BaCa2AgSbSe7 in Cm by ML-r2SCAN => maximum shear piezoelectric response d<sub>shear</sub> 31.7 pC/N